Neural-network predictions for materials that may not exist.

ML-r2SCAN meta-GGA run on monoclinic Ca2Ga2Ge (C2/m) finished: bulk modulus = 50.0 GPa
ML-r2SCAN meta-GGA run on rhombohedral InSSc2 (R-3m), neutral missing S atom (VS), sulfur chemical potential at its upper limit finished: formation energy = 4.97 eV
ML-r2SCAN meta-GGA run on Mg2AsN3 (Cmc21), temperature: 300 finished: mean lattice thermal conductivity with one isotope of each element at 300 K by the Boltzmann equation in r2SCAN = 45 W/(m K)
ML-r2SCAN with HSE06 band edges run on Ag3Sb–AlN(000-1) interface (remark: this method failed a lab check) finished: electron barrier = 3.91 eV
ML-r2SCAN+rVV10 with HSE06 band edges run on Y2C3(100) on rutile-type TeO2(100) (remark: this method failed a lab check) finished: electron barrier = 0.51 eV
ML-r2SCAN with HSE06 band edges run on zircon (O4SiZr), Mn-for-Zr substitution (MnZr) (remark: further charges may be stable) finished: transition level above valence band (0/-1) = 1.80 eV
ML-r2SCAN+rVV10 run on monolayer ZrNCl on RhTe2 finished: unrelaxed work of separation = 0.22 J/m²
ML-r2SCAN+U run on triclinic Mg2MnO6Sb (P1) (remark: without LO-TO splitting) finished: highest zone-center phonon = 707 cm⁻¹
ML-r2SCAN+rVV10 run on tetragonal CdTe5Zn4 (I-4m2), temperature: 300 K finished: isotopically pure lattice thermal conductivity = 6.8 W/(m K)
ML-HSE06+SOC run on GaAs0.9375P0.0625/AlAs0.5625P0.4375 grown on GaAs(001) (remark: this method failed a lab check) finished: hole barrier from the first layer into the second = 0.72 eV
ML-r2SCAN+rVV10 run on NbC(100)/TbHg(110) (remark: this method failed a lab check) finished: work of separation = 2.20 J/m²
ML-r2SCAN meta-GGA run on monoclinic La2N6Np5Sc (P2/m) finished: phonon-limited resistivity at 300 K = 74 μΩ cm
ML-r2SCAN meta-GGA run on Sr3In2Ga9 (Immm), (011) surface finished: surface energy = 0.68 J/m²
ML-r2SCAN+rVV10 with HSE06 band edges run on HfS2(0001)/rhombohedral LaAlO3(0001) stack finished: valence offset (film less substrate) = 0.51 eV
ML-r2SCAN with HSE06 band edges run on Ba2ZrO4 (I4/mmm), Cl on O's site (remark: further charges may be stable) finished: transition level above valence band (+1/0) = 4.62 eV
ML-r2SCANh run on rhombohedral B2MgO6Pb (R-3m) finished: electronic permittivity = 3.64
ML-r2SCAN+rVV10 run on amorphous MgO-La2O3 (molar ratio 81.7:18.3) (remark: a learned potential made the glass) finished: density = 4.43 g/cm³
ML-r2SCAN+rVV10 run on rhombohedral Cd3Nb6O16S8Ta3 (R3m) finished: plasma frequency = 1.00 eV
ML-r2SCAN+rVV10 run on SrO2(001)/cubic GeTe(100) (remark: this method failed a lab check) finished: work of separation = 0.42 J/m²
ML-r2SCAN+rVV10 run on AsPSe3 (P21/c) finished: mean linear thermal expansion at 300 K = 15.7 ppm/K
ML-HSE06 hybrid DFT run on Bi4Se5S (C2/m) finished: estimated band gap = 0.52 eV
ML-r2SCAN meta-GGA run on triclinic Hf15NbO32 (P1), (101) surface plane, from the bulk band edges finished: ionization energy = 3.96 eV
ML-r2SCAN meta-GGA run on a-SiO2/a-HfO2 interface with Yb–B oxide interlayer (cation ratio 75:25) (remark: a learned potential made the glass; this method failed a lab check; the HfO2 is largely crystalline) finished: threshold shift = -0.228 V
ML-r2SCAN meta-GGA run on tetragonal NScY2Zn (P4/mmm), neutral missing N atom (VN), nitrogen chemical potential at its upper limit finished: formation energy = 4.66 eV
ML-r2SCAN meta-GGA run on tetragonal B2Os5TaTi2 (P4/mbm) finished: shear modulus = 173 GPa
ML-r2SCANh run on tetragonal Ag8Ga6Mg16PbSe32Zn (P-42m) finished: estimated band gap = 1.33 eV
ML-r2SCAN+rVV10 with HSE06 band edges run on CuGaSe2(110)/YBO3(100) stack finished: valence offset (film less substrate) = 3.37 eV
ML-r2SCAN+rVV10 with HSE06 band edges run on 1L SnS2/As(01-12) (remark: this method failed a lab check) finished: electron barrier = 0.22 eV
ML-DD-RSH-CAM run on tetragonal AgAl2CuTe4 (I-42m), N-for-Te substitution (NTe) (remark: further charges may be stable) finished: transition level above valence band (0/-1) = 0.04 eV
ML-r2SCAN+rVV10 run on CsK5Rb2As2P2Au4 (C2/m) finished: estimated band gap = 0.93 eV
ML-r2SCAN+rVV10 with HSE06 band edges run on Pd(100) on ZnSnP2(110), lattice match 4 (remark: this method failed a lab check) finished: electron barrier = 0.92 eV
ML-r2SCAN+rVV10 run on hexagonal I3Zr (P63/mcm) finished: shear modulus = 10.1 GPa